| compound | symmetry | system | theory | remark | result |
|---|---|---|---|---|---|
| amorphous Hf49Ta31Si13Ni7 oxide | - | - | ML-r2SCAN+rVV10 | a learned potential made the glass | ρ 7.76 g/cm³ |
| Cs3Ba3Ca6Te3As7 | Cm, No. 8 | - | ML-DFT (r2SCAN) | - | bulk modulus K 28.6 GPa |
| AlN(10−10) (wurtzite structure) covered by Ag(111) | - | - | ML-r2SCAN+rVV10 with HSE06 band edges | - | Schottky barrier to the conduction band 3.18 eV |
| KLaO2(0001) (R-3m)/PbSe(100) (Fm-3m) | - | - | ML-r2SCAN+rVV10 | this method failed a lab check | work of separation (WoS) 0.24 J m-2 |
| MgVF6 | P21, No. 4 | - | ML-r2SCAN+U | - | bulk modulus K 31.1 GPa |
| BaCo2(PO4)2 | P21/c, No. 14 | - | ML-r2SCAN+U | - | hole effective mass m_h* 21.4 m_0 |
| Y2H6C4O7 | P-3m1, No. 164 | - | ML-hybrid DFT (HSE06) | - | high-frequency dielectric constant ε_∞ 2.63 |
| LiYCu2Ge2 | P-3m1, No. 164 | (0001) slab | ML-DFT (r2SCAN) | - | surface energy σ 0.96 J m-2 |